Machine-learning estimates, not calculations

HfZrO4 (HZO) (No. 7), La substituting for Hf adjacent to Ge substituting for Hf (La_Hf–Ge_Hf), ordered alloy
functional: ML-HSE06 hybrid DFT
association energy for neutral defects (isolated defects minus complex): 0.67 eV

4H-silicon carbide, Sn substituting for C adjacent to Al substituting for C (Sn_C–Al_C)
functional: surrogate HSE06 hybrid DFT
association energy for neutral defects (isolated defects minus complex): 0.56 eV

α-quartz SiO2 (P3221), Ga on Si's site next to interstitial H
functional: ML-predicted HSE06 hybrid DFT
association energy for Ga_Si^{-1} + H_i^{+1} -> (Ga_Si–H_i)^{0} (isolated defects minus complex): 1.81 eV

HfO2 (hafnium oxide) (No. 14), diffusion of the Be_Hf-V_Hf complex, monoclinic, q = -6
functional: ML-predicted HSE06 hybrid DFT
migration barrier: 2 eV

cubic diamond (carbon), vanadium in an interstitial position adjacent to a native C interstitial
functional: ML-estimated HSE06 hybrid DFT
association energy for C_i^{0} + vanadium_i^{0} -> (C_i–vanadium_i)^{0} (isolated defects minus complex): 5.61 eV

A-lanthanum oxide, C substituting for O adjacent to C substituting for O (C_O–C_O)
functional: ML-HSE06 hybrid DFT
remark: shallow levels aren't counted
transition level (−2/−4) above Ev: 4.7 eV

rutile tin dioxide, Ni in an interstitial position adjacent to a Sn-on-O antisite defect (Ni_i–Sn_O)
functional: estimated HSE06 hybrid DFT
association energy for EF = Ev + Eg/2 (isolated defects minus complex): -0.34 eV

LiTaO3 (R3c), Mn migration by the interstitial mechanism, rhombohedral, charge +3
functional: ML-estimated r2SCAN meta-GGA
migration barrier: 1.77 eV

zinc blende SiGe (No. 216), Sb substituting for Si adjacent to S substituting for Si (Sb_Si–S_Si), ordered alloy
functional: ML-HSE06 hybrid DFT
remark: shallow levels aren't counted
donor level (+1/0) above Ev: 1.05 eV

Si3N4 (silicon nitride) (No. 176), Nb interstitial migration, β-phase, q = +3
functional: ML-estimated HSE06 hybrid DFT
migration barrier: 0.74 eV

bixbyite indium oxide, Mo substituting for In adjacent to Cl substituting for O (Mo_In–Cl_O)
functional: ML-estimated HSE06 hybrid DFT
remark: shallow levels aren't counted
transition level (+4/+3) above Ev: 1.24 eV

zinc blende indium phosphide (No. 216), Li in an interstitial position adjacent to a P-on-In antisite defect (Li_i–P_In)
functional: ML-estimated HSE06 hybrid DFT
association energy for P_In^{0} + Li_i^{+1} -> (P_In–Li_i)^{+1} (isolated defects minus complex): 0.46 eV